## ScBO3 (C2/c, no. 15), at 300 K
ML-r²SCAN results
100 × τ_4ph⁻¹/τ_total⁻¹ for heat-carrying modes: 3.07